Li on Bi's site in LiPbBiF8 in I-4 was studied in ML-r2SCAN with HSE06 band edges (remark: further charges may be stable), where its (+1/0) defect level above the top of the valence band equals 1.1 eV.
A Va_P center in SnCd2GeP4 in I-4, #82 was studied in ML-r2SCAN with HSE06 band edges (remark: further charges may be stable), where its (+1/0) defect level above the top of the valence band equals 0.6 eV.
Within ML-hybrid DFT (HSE06), a Si_Al center in Al2SrO4 in P2_1, #4 (remark: further charges may be stable) is found to have a (+1/0) defect level above the top of the valence band of 5.9 eV.
Within ML-r2SCAN with HSE06 band edges, a N_O center in CaGe2O2N2 in R3c, #161 (remark: further charges may be stable) is found to have a (+1/0) defect level above the top of the valence band of 0.6 eV.
An In_Sn center in SnZnAg2Te4 in I-4, #82 was studied in ML-r2SCAN+rVV10 with HSE06 band edges (remark: further charges may be stable), where its (+1/0) defect level above the top of the valence band equals 0.0 eV.
A F_O center in Pt2Sr5O9 in P321, #150 was studied in ML-r2SCAN with HSE06 band edges (remark: further charges may be stable), where its (+1/0) defect level above the top of the valence band equals 1.7 eV.
An As_i center in Sr2Si14Sb5As15 in P1, #1 was studied in ML-hybrid DFT (HSE06) (remark: further charges may be stable), where its (+1/0) defect level above the top of the valence band equals 0.8 eV.
Within ML-r2SCAN with HSE06 band edges, a Ba_i center in AgBaP in P-62m, #189 (remark: further charges may be stable) is found to have a (+1/0) defect level above the top of the valence band of 0.4 eV.
Within ML-DD-RSH-CAM, a P_Y center in YP in F-43m, #216 (remark: further charges may be stable) is found to have a (+1/0) defect level above the top of the valence band of 1.4 eV.
Within ML-DD-RSH-CAM, a substitutional B impurity at the Cu site in tetragonal Cu2BeSiS4 in I-42m, No. 121 (remark: further charges may be stable) is found to have a (+1/0) defect level above the top of the valence band of 1.6 eV.
A B_F center in MgF2 in P4_2/mnm, #136 was studied in ML-DD-RSH-CAM (remark: further charges may be stable), where its (+1/0) defect level above the top of the valence band equals 6.5 eV.
Within ML-r2SCAN with HSE06 band edges, a Zn_Be center in Be3Zn2O5 in Cmc2_1, #36 (remark: further charges may be stable) is found to have a (+1/0) defect level above the top of the valence band of 0.6 eV.
Within ML-r2SCAN with HSE06 band edges, a Se_i center in Hg2MgSe3 in Cc, #9 (remark: further charges may be stable) is found to have a (+1/0) defect level above the top of the valence band of 0.5 eV.
Within ML-DD-RSH-CAM, a La_Ca center in SnPtCa2O6 in P2_1/c, #14 (remark: further charges may be stable) is found to have a (+1/0) defect level above the top of the valence band of 3.1 eV.
Within ML-hybrid DFT (HSE06), Br on Se's site in PtGeSe in Pca21 (remark: further charges may be stable) is found to have a (+1/0) defect level above the top of the valence band of 0.8 eV.
A Ge_Sn center in SnSrO3 in Pnma, #62 was studied in ML-DD-RSH-CAM (remark: further charges may be stable), where its (+1/0) defect level above the top of the valence band equals 1.4 eV.